Neural-network predictions for known or invented materials (not simulated directly).

Within ML-HSE06 with spin–orbit coupling, an In$_{x}$Al$_{1-x}$Sb (x = 0.1875)/In$_{0.8125}$Al$_{0.1875}$As$_{0.875}$Sb$_{0.125}$ heterostructure, coherently strained to (110)-oriented CdSe$_{0.375}$Te$_{0.625}$ (remark: this method failed a lab check) is found to have a conduction-band edge of In$_{0.8125}$Al$_{0.1875}$As$_{0.875}$Sb$_{0.125}$ above that of In$_{0.1875}$Al$_{0.8125}$Sb of -1.50 eV. Within ML-HSE06 with spin–orbit coupling, a GaAs$_{1-x}$P$_{x}$ (x = 0.75)/ZnS$_{1-x}$Se$_{x}$ (x = 0.625) heterostructure, coherently strained to (110)-oriented GaAs (remark: this method failed a lab check) is found to have a conduction-band edge of ZnS$_{0.375}$Se$_{0.625}$ above that of GaAs$_{0.25}$P$_{0.75}$ of -0.15 eV. an In$_{0.125}$Al$_{0.6875}$Ga$_{0.1875}$N/GaN heterostructure, coherently strained to (0001)-oriented AlN was studied in ML-HSE06 with spin–orbit coupling (remark: this method failed a lab check), where its conduction-band edge of GaN above that of In$_{0.125}$Al$_{0.6875}$Ga$_{0.1875}$N equals -0.33 eV. Within ML-HSE06 with spin–orbit coupling, an Al$_{x}$Ga$_{1-x}$As (x = 0.0625)/Al$_{0.9375}$Ga$_{0.0625}$As$_{0.25}$P$_{0.75}$ heterostructure, coherently strained to (001)-oriented AlAs (remark: this method failed a lab check) is found to have a conduction-band edge of Al$_{0.9375}$Ga$_{0.0625}$As$_{0.25}$P$_{0.75}$ above that of Al$_{0.0625}$Ga$_{0.9375}$As of -0.22 eV. an In$_{0.5625}$Ga$_{0.4375}$As$_{0.5}$P$_{0.5}$/In$_{0.375}$Al$_{0.625}$As$_{0.6875}$Sb$_{0.3125}$ heterostructure, coherently strained to (001)-oriented GaSb was studied in ML-HSE06 with spin–orbit coupling (remark: this method failed a lab check), where its conduction-band edge of In$_{0.375}$Al$_{0.625}$As$_{0.6875}$Sb$_{0.3125}$ above that of In$_{0.5625}$Ga$_{0.4375}$As$_{0.5}$P$_{0.5}$ equals 0.58 eV. an AlAs$_{1-x}$Sb$_{x}$ (x = 0.125)/In$_{0.875}$Al$_{0.125}$As$_{0.875}$Sb$_{0.125}$ heterostructure, coherently strained to (001)-oriented In$_{0.125}$Al$_{0.875}$Sb was studied in ML-HSE06 with spin–orbit coupling (remark: this method failed a lab check), where its conduction-band edge of In$_{0.875}$Al$_{0.125}$As$_{0.875}$Sb$_{0.125}$ above that of AlAs$_{0.875}$Sb$_{0.125}$ equals -0.61 eV. Within ML-HSE06 with spin–orbit coupling, ZnSe/Zn0.9375Mg0.0625Se on Hg0.1875Mg0.8125S(110) (remark: this method failed a lab check) is found to have a conduction-band edge of Zn$_{0.9375}$Mg$_{0.0625}$Se above that of ZnSe of 0.04 eV. an InAs$_{0.625}$P$_{0.1875}$Sb$_{0.1875}$/In$_{0.9375}$Al$_{0.0625}$As$_{0.4375}$Sb$_{0.5625}$ heterostructure, coherently strained to (110)-oriented GaSb was studied in ML-HSE06 with spin–orbit coupling (remark: this method failed a lab check), where its conduction-band edge of In$_{0.9375}$Al$_{0.0625}$As$_{0.4375}$Sb$_{0.5625}$ above that of InAs$_{0.625}$P$_{0.1875}$Sb$_{0.1875}$ equals 0.36 eV. an In$_{0.75}$Al$_{0.1875}$Ga$_{0.0625}$As$_{0.75}$Sb$_{0.25}$/Al$_{x}$Ga$_{1-x}$Sb (x = 0.5625) heterostructure, coherently strained to (001)-oriented In$_{0.75}$Al$_{0.25}$As was studied in ML-HSE06 with spin–orbit coupling (remark: this method failed a lab check), where its conduction-band edge of Al$_{0.5625}$Ga$_{0.4375}$Sb above that of In$_{0.75}$Al$_{0.1875}$Ga$_{0.0625}$As$_{0.75}$Sb$_{0.25}$ equals 0.90 eV. an In$_{0.8125}$Ga$_{0.1875}$As$_{0.6875}$P$_{0.3125}$/In$_{0.1875}$Ga$_{0.8125}$As$_{0.375}$Sb$_{0.625}$ heterostructure, coherently strained to (001)-oriented In$_{0.4375}$Al$_{0.5625}$As was studied in ML-HSE06 with spin–orbit coupling (remark: this method failed a lab check), where its conduction-band edge of In$_{0.1875}$Ga$_{0.8125}$As$_{0.375}$Sb$_{0.625}$ above that of In$_{0.8125}$Ga$_{0.1875}$As$_{0.6875}$P$_{0.3125}$ equals 0.45 eV. Within ML-HSE06 with spin–orbit coupling, an In$_{x}$Ga$_{1-x}$As (x = 0.3125)/Hg$_{0.25}$Zn$_{0.1875}$Mg$_{0.5625}$S heterostructure, coherently strained to (001)-oriented InP (remark: this method failed a lab check) is found to have a conduction-band edge of Hg$_{0.25}$Zn$_{0.1875}$Mg$_{0.5625}$S above that of In$_{0.3125}$Ga$_{0.6875}$As of 0.38 eV. Within ML-HSE06 with spin–orbit coupling, a Si$_{1-x}$Ge$_{x}$ (x = 0.65625)/Si$_{1-x}$Ge$_{x}$ (x = 0.3125) heterostructure, coherently strained to (001)-oriented Si$_{0.625}$Ge$_{0.375}$ (remark: this method failed a lab check) is found to have a conduction-band edge of Si$_{0.6875}$Ge$_{0.3125}$ above that of Si$_{0.34375}$Ge$_{0.65625}$ of -0.21 eV. Within ML-HSE06 with spin–orbit coupling, AlAs0.9375P0.0625/In0.4375Al0.125Ga0.4375P on Al0.375Ga0.625P(001) (remark: this method failed a lab check) is found to have a conduction-band edge of In$_{0.4375}$Al$_{0.125}$Ga$_{0.4375}$P above that of AlAs$_{0.9375}$P$_{0.0625}$ of 0.32 eV. Si0.21875Ge0.6875Sn0.09375/Si on Si0.75Ge0.25(001) was studied in ML-HSE06 with spin–orbit coupling (remark: this method failed a lab check), where its conduction-band edge of Si above that of Si$_{0.21875}$Ge$_{0.6875}$Sn$_{0.09375}$ equals -0.38 eV. Si0.125Ge0.875/Hg0.5Zn0.5Se on InP(001) was studied in ML-HSE06 with spin–orbit coupling (remark: this method failed a lab check), where its conduction-band edge of Hg$_{0.5}$Zn$_{0.5}$Se above that of Si$_{0.125}$Ge$_{0.875}$ equals -0.45 eV. a Ge/In$_{0.0625}$Al$_{0.0625}$Ga$_{0.875}$As heterostructure, coherently strained to (110)-oriented Ge was studied in ML-HSE06 with spin–orbit coupling (remark: this method failed a lab check), where its conduction-band edge of In$_{0.0625}$Al$_{0.0625}$Ga$_{0.875}$As above that of Ge equals -0.01 eV. an In$_{x}$Ga$_{1-x}$P (x = 0.625)/Al$_{0.5}$Ga$_{0.5}$As$_{0.625}$Sb$_{0.375}$ heterostructure, coherently strained to (001)-oriented InP was studied in ML-HSE06 with spin–orbit coupling (remark: this method failed a lab check), where its conduction-band edge of Al$_{0.5}$Ga$_{0.5}$As$_{0.625}$Sb$_{0.375}$ above that of In$_{0.625}$Ga$_{0.375}$P equals 0.48 eV. Zn0.625Cd0.375Te/ZnTe on CdTe(001) was studied in ML-HSE06 with spin–orbit coupling (remark: this method failed a lab check), where its conduction-band edge of ZnTe above that of Zn$_{0.625}$Cd$_{0.375}$Te equals 0.18 eV. Within ML-HSE06 with spin–orbit coupling, Zn0.0625Cd0.9375Te/Hg0.4375Mg0.5625S0.1875Se0.8125 on InP(001) (remark: this method failed a lab check) is found to have a conduction-band edge of Hg$_{0.4375}$Mg$_{0.5625}$S$_{0.1875}$Se$_{0.8125}$ above that of Zn$_{0.0625}$Cd$_{0.9375}$Te of -0.68 eV. AlAs0.875P0.125/Al0.1875Ga0.8125As on GaAs(001) was studied in ML-HSE06 with spin–orbit coupling (remark: this method failed a lab check), where its conduction-band edge of Al$_{0.1875}$Ga$_{0.8125}$As above that of AlAs$_{0.875}$P$_{0.125}$ equals 0.09 eV. Within ML-HSE06 with spin–orbit coupling, an Al$_{0.1875}$Ga$_{0.8125}$P$_{0.5625}$Sb$_{0.4375}$/In$_{0.5625}$Al$_{0.0625}$Ga$_{0.375}$As heterostructure, coherently strained to (001)-oriented InP (remark: this method failed a lab check) is found to have a conduction-band edge of In$_{0.5625}$Al$_{0.0625}$Ga$_{0.375}$As above that of Al$_{0.1875}$Ga$_{0.8125}$P$_{0.5625}$Sb$_{0.4375}$ of -0.68 eV. Within ML-HSE06 with spin–orbit coupling, a Si$_{1-x}$Ge$_{x}$ (x = 0.3125)/Si$_{1-x}$Ge$_{x}$ (x = 0.5) heterostructure, coherently strained to (001)-oriented Si$_{0.59}$Ge$_{0.41}$ (remark: this method failed a lab check) is found to have a conduction-band edge of Si$_{0.5}$Ge$_{0.5}$ above that of Si$_{0.6875}$Ge$_{0.3125}$ of 0.16 eV. Within ML-HSE06 with spin–orbit coupling, Al0.6875Ga0.3125As0.875P0.125/Al0.375Ga0.625As0.0625P0.9375 on Al0.9375Ga0.0625P(001) (remark: this method failed a lab check) is found to have a conduction-band edge of Al$_{0.375}$Ga$_{0.625}$As$_{0.0625}$P$_{0.9375}$ above that of Al$_{0.6875}$Ga$_{0.3125}$As$_{0.875}$P$_{0.125}$ of 0.13 eV. GaAs0.6875Sb0.3125/AlAs0.875P0.125 on GaAs(001) was studied in ML-HSE06 with spin–orbit coupling (remark: this method failed a lab check), where its conduction-band edge of AlAs$_{0.875}$P$_{0.125}$ above that of GaAs$_{0.6875}$Sb$_{0.3125}$ equals -0.06 eV.